Estimated by a model fitted to DFT

According to ML-predicted r2SCAN+rVV10, I4/mmm Y2BiO2(103) on P4/mmm FeNi(001) has an ideal work of separation of 1.96 J/m2. At the ML-predicted r2SCAN+rVV10 level, P4/mmm MnGa(001) on Fm-3m Pt(110) shows an ideal work of separation of 5.17 J/m2. According to ML-predicted r2SCAN+rVV10, a Cu$_{3}$Ge (001)/TaN (10$\bar{1}$0) [P$\bar{6}$2m] junction has an ideal work of separation of 2.97 J/m2. At the ML-predicted r2SCAN+rVV10 level, a MoP (0001)/Ni (111) junction shows an ideal work of separation of 4.99 J/m2. At the ML-predicted r2SCAN+rVV10 level, I4/mmm SrGa4(112) on Pnma ZrPtGe(100) shows an ideal work of separation of 2.57 J/m2. According to ML-predicted r2SCAN+rVV10, a ScNi$_{2}$ (111)/Nb$_{4}$AlC$_{3}$ (0001) junction has an ideal work of separation of 4.6 J/m2. At the ML-predicted r2SCAN+rVV10 level, a NiGe (001)/HfMo$_{2}$ (100) junction shows an ideal work of separation of 4.4 J/m2. According to ML-predicted r2SCAN+rVV10, a HfW$_{2}$ (111)/YbIn (111) junction has an ideal work of separation of 4.08 J/m2. At the ML-predicted r2SCAN+rVV10 level, a HfSi$_{2}$ (021)/Hf$_{5}$Ge$_{3}$ (10$\bar{1}$0) junction shows an ideal work of separation of 3.46 J/m2. At the ML-predicted r2SCAN+rVV10 level, P4/mmm TaRu(101) on P-3m1 Pr2O2S(01-11) (remark: this method failed a lab check: work of separation) shows an ideal work of separation of 1.69 J/m2. According to ML-predicted r2SCAN+rVV10, an Ir$_{2}$P (100)/NdTe (100) junction has an ideal work of separation of 3.08 J/m2. According to ML-predicted r2SCAN+rVV10, the KBr (110) (rock salt structure)/Sn (100) interface (remark: this method failed a lab check: a work of adhesion's change between two substrates) has an ideal work of separation of 0.31 J/m2. At the ML-predicted r2SCAN+rVV10 level, a Ta$_{2}$C (0001)/Pd$_{7}$Se$_{4}$ (110) junction shows an ideal work of separation of 4.06 J/m2. According to ML-predicted r2SCAN+rVV10, a PdHg (110)/ZnCN$_{2}$ (100) junction (remark: this method failed a lab check: work of separation) has an ideal work of separation of 0.49 J/m2. According to ML-predicted r2SCAN+rVV10, a Co$_{2}$FeGa (100)/CdF$_{2}$ (110) junction (remark: this method failed a lab check: work of separation) has an ideal work of separation of 1.84 J/m2. According to ML-predicted r2SCAN+rVV10, Fm-3m Na2Se(110) on Pnma Sb2Se3(100) has an ideal work of separation of 0.28 J/m2.